compound & symmetry & system & functional & remark & result \\
\hline
Rh(111) contact to TiS3 monolayer & - & - & ML-r2SCAN+rVV10 with HSE06 band edges & this method failed a lab check & electron barrier height 0.21 eV \\
monoclinic Cd9Be3Mg4S16 & Cm & - & ML-r2SCAN, quasi-harmonic to first order & - & average linear CTE at 300 K (r2SCAN) 5.6 10⁻⁶/K \\
W4FeCo6Si & R-3m & (0001) surface & ML-r²SCAN & - & γ_surf 2.88 J/m^2 \\
Ga(010) on HfN(001) (rock salt structure) & - & - & ML-r2SCAN+rVV10 & this method failed a lab check & interface separation energy 2.11 J/m^2 \\
monoclinic PdSeO3 (palladium selenite) & P21/m & - & ML-r²SCAN & without LO-TO splitting & ω_max(Γ) 782 cm-1 \\
cubic Sn10Hf9S30 & P213 & - & ML-r2SCAN and r2SCAN+rVV10 & - & high-frequency dielectric constant ε_∞ 8.4 \\
monoclinic MoGd2O6 & C2/c & - & ML-PBEsol+U & - & high-frequency dielectric constant ε_∞ 4.94 \\
rhombohedral GaAuF6 & R-3 & - & ML-r²SCAN & without LO-TO splitting & ω_max(Γ) 592 cm-1 \\
Au(111)/TiO2-ended cubic perovskite-structured SrTiO3(001) & - & - & ML-r2SCAN+rVV10 & this method failed a lab check & interface separation energy 0.84 J/m^2 \\
orthorhombic TiGd2O5 & Cmc21 & - & ML-HSE06, on the structure from r2SCAN & - & electronic contribution to the relative permittivity at the HSE06 level 3.80 \\
a-Si-Al-La-O (cation ratio Si:Al:La = 71:22:7) & - & - & an ML model of a learned potential & - & dens. 2.58 g/cm^3 \\
CoSi2(111) contact to MoS2 monolayer & - & - & ML-r2SCAN+rVV10 & - & W_ad (unrelaxed) 0.37 J/m^2 \\
Al-P-Ta-Ge metallic glass (25 at.% P, 7 at.% Ta and 7 at.% Ge, balance Al) & - & - & ML-r²SCAN & a learned potential made the glass & formation energy per atom -0.18 eV per atom \\
orthorhombic InCl2F & Immm & (110) surface, from the bulk band edges & ML-HSE06 & - & valence band maximum below the vacuum level 9.47 eV \\
a-Se-S-Ga (19 at.% S and 12 at.% Ga, balance Se) & - & - & ML-HSE06 & a learned potential made the glass & predicted band gap excluding tail states 1.97 eV \\
triclinic Zn3V6Sc4O22 & P-1 & - & ML-r2SCAN and HSE06 & - & static dielectric constant 23.8 \\
monoclinic ZrMo2O8 (zirconium molybdate) & C2/m & H at an interstitial site (H_i) & ML-DD-RSH-CAM & further charges may be stable & (0/+) donor level above the valence band 4.20 eV \\
BiTaO4(110)/CaCrO4(110) heterojunction & - & - & ML-r2SCAN+rVV10 with HSE06 band edges & - & valence band lineup (film measured from the substrate) 0.98 eV \\
triclinic MoPu11O24 & P1 & - & ML-r2SCAN+U & - & m_h 9.1 m_0 \\
hexagonal V3Ta2Si & P63/mmc & (10-10) surface & ML-BEEF-vdW, on RPBE's structures & - & ΔE_OH* (BEEF-vdW) -2.03 eV \\
Co-B-Al metallic glass (31 at.% B and 10 at.% Al, balance Co) & - & - & ML-r²SCAN & a learned potential made the glass; the modulus is about 15% above a fully relaxed glass's & tensile modulus 205 GPa \\
rhombohedral Bi2SiGe4 & R-3m & - & ML-HSE06+D3 & - & predicted band gap 0.00 eV \\
Y5Ge3/O-terminated diamond(100) stack & - & - & ML-r²SCAN & - & interfacial energy σ -5.48 J/m^2 \\
NaAcSe2 & R-3m & - & ML-r2SCAN+rVV10 and HSE06 & - & static dielectric constant 13.0 \\
tetragonal NaYN4H8 & P4/n & (001) surface, from the bulk band edges & ML-HSE06 & - & valence band maximum below the vacuum level 5.30 eV \\
tetragonal GeO2(100)/Hg2GeSe4(001) heterojunction & - & - & ML-r2SCAN+rVV10 with HSE06 band edges & - & valence band lineup (film measured from the substrate) -3.39 eV \\
monoclinic HfPt2Ce8O20 & P21/m & - & ML-HSE06 & - & high-frequency dielectric constant ε_∞ 6.09 \\
amorphous Zr50Hf39Pt11 oxide & - & - & ML-r2SCAN+rVV10 & a learned potential made the glass & tensile modulus 136 GPa \\
Fe(110)/zinc blende-structured BAs(110) & - & - & ML-r2SCAN+rVV10 with HSE06 band edges & - & electron barrier height 1.32 eV \\
cubic perovskite strontium metasilicate & - & La dopant on a Sr site (La_Sr), in the growth regime where the defect forms most readily & ML-r2SCAN with HSE06 band edges & further charges may be stable & defect formation energy with E_F halfway between the VBM and CBM -1.17 eV \\
CrB-type GaLu & - & - & ML-r2SCAN, from the Fermi surface & - & ⟨ħω_p⟩ 3.88 eV \\
a-Al-Si-Ta-O (cation ratio Al:Si:Ta = 73:23:4) & - & - & ML-r²SCAN & a learned potential made the glass & formation energy per atom -3.06 eV per atom \\